Formula, Symmetry, Functional, Result
In2Ge2Se7, #12, ML-DFT-r2SCAN, electronic contribution to the dielectric constant from r2SCAN 7.8
Al4GeSb2Se, #121, ML-DFT-r2SCAN, electronic contribution to the dielectric constant from r2SCAN 10
AlCdSbSe, #29, ML-DFT-r2SCAN, electronic contribution to the dielectric constant from r2SCAN 8
strontium selenogallate, #66, ML-DFT-HSE06, ε_inf 5.6
CrSe6F2, #12, ML-DFT-HSE06, ε_inf 6.5
SnHBiO4, #14, ML-DFT-HSE06, ε_inf 4.5
GaAuS2, #166, ML-DFT-r2SCAN, ε_inf 8.0
Cd4MgS5, #82, ML-DFT-r2SCAN, electronic contribution to the dielectric constant from r2SCAN 5.1
Rb3LuP2, Ibam, ML-DFT-HSE06, ε_inf 4.9
Nb2YK2CsO8, #147, ML-DFT-r2SCAN, ε_inf 3.0
CsAsS3, #64, "ML-HSE06, on the structure from r2SCAN+rVV10", ε∞ (HSE06) 4.0
Ta4SrO11, #182, ML-DFT-r2SCAN, ε_inf 4.8
HgRb2Se2, #12, ML-DFT-r2SCAN, electronic contribution to the dielectric constant from r2SCAN 3.7
CrCuNaCl6, #5, ML-r2SCAN+U+rVV10 and HSE06, ε_inf 3.3
HgMgGe2Se4, #121, ML-DFT-HSE06, ε_inf 10
NbLa2CsS6, #12, ML-DFT-r2SCAN, ε_inf 5.8
Zn2Mo3O8, R-3m, ML-DFT-HSE06, ε_inf 5.6
As2TeS4, #87, ML-DFT-HSE06, ε_inf 6.6
MoPr2Te4O14, #2, ML-DFT-HSE06, ε_inf 3.8
KLiPbO3, Cmcm, ML-DFT-r2SCAN, electronic contribution to the dielectric constant from r2SCAN 3.8
Al2Mg2Cs6Te11, #12, ML-DFT-r2SCAN, electronic contribution to the dielectric constant from r2SCAN 5.0
ZrTl8Te4W3O24, #1, ML-r2SCAN+U and HSE06, ε_inf 4.8
Zn4Be2LaLi3Se9, #9, ML-DFT-HSE06, ε_inf 5.6
Ni3TiO5, P-1, "ML-HSE06, on the structure from r2SCAN+U", ε_inf 5.1
Er2ZrS5, Pnma, ML-DFT-HSE06, ε_inf 7.7
CrZnTaNO6, #14, ML-DFT-r2SCAN, electronic contribution to the dielectric constant from r2SCAN 5.1
Sc2HfO5, Pnma, ML-DFT-r2SCAN, ε_inf 5.0
lithium hydrogen sulfide, #54, ML-r2SCAN+rVV10 and PBEsol+U, ε_inf 3.3
Hf8SeBr2O7F14, #5, ML-DFT-HSE06, ε_inf 3.5
Zn2GaO5B, #55, "ML-HSE06, on the structure from r2SCAN", ε_inf 3.4
CoNbMn2Li2O7, #2, ML-r2SCAN+U and HSE06, ε_inf 4.5
Rh3MnK3S8, #157, ML-DFT-r2SCAN, electronic contribution to the dielectric constant from r2SCAN 9